Compound, Symmetry, System, Method, Remark, Result
amorphous SiO₂/HfO₂ stack with an oxide layer whose cations are 50% aluminum and 50% lanthanum at a combined areal density of 10.9×10¹⁴ cm⁻², -, -, ML-r2SCAN, a learned potential made the glass; this method failed a lab check; the HfO2 is largely crystalline, Vth change -0.351 V
HgSiSe₃, #62, "vacancy-mediated silicon self-diffusion, ion charge: 2, path: the easiest", ML-r2SCAN on a learned potential's paths, -, activation energy for migration 1.01 eV
VMoO₃, #148, -, ML-HSE06, -, high-frequency relative permittivity 6.92
Ga4SnO7, Pmn21, -, ML-r2SCAN, -, high-frequency relative permittivity 3.48
LiZrIrGe, F-43m, -, "ML-r2SCAN, quasi-harmonic to first order", -, direction-averaged linear expansion coefficient α_L(300 K) computed with the r2SCAN functional 9.9 ppm/°C
tetragonal Sn(100) grown on tetragonal LuVO₄(110), -, -, ML-r2SCAN+rVV10, this method failed a lab check, ideal work of separation 0.43 J/m2
"In₀.₀₆₂₅Ga₀.₉₃₇₅As₀.₈₇₅Sb₀.₁₂₅/Al₀.₅₆₂₅Ga₀.₄₃₇₅As₀.₈₇₅P₀.₁₂₅ heterojunction, (001) orientation, at the in-plane lattice constant of GaAs₀.₈₁₂₅P₀.₁₈₇₅", -, -, ML-HSE06+SOC, this method failed a lab check, barrier height for holes going from the first layer to the second layer 0.66 eV
bilayer Ta2PtS6, -, -, ML-r2SCAN+rVV10, this method failed a lab check, W_sep 0.342 J/m2
amorphous 76SiO₂-24SrO (mol%), -, -, ML-HSE06, a learned potential made the glass, predicted E_g including tail states 5.40 eV
a-SiO₂/a-HfO₂ heterostructure with a ternary oxide interlayer of 75 cation% Zr and 25 cation% Tl, -, -, ML-r2SCAN, a learned potential made the glass; this method failed a lab check; the HfO2 is largely crystalline, Vth change -0.354 V
amorphous ZrO₀.₉₅₉N₀.₆₉₄, -, -, ML-r2SCAN+rVV10, a learned potential made the glass, per-atom formation energy -2.78 eV/atom
rhombohedral CaSnO₃(0001) grown on hexagonal WS₂(0001), -, -, ML-r2SCAN+rVV10, this method failed a lab check, ideal work of separation 0.39 J/m2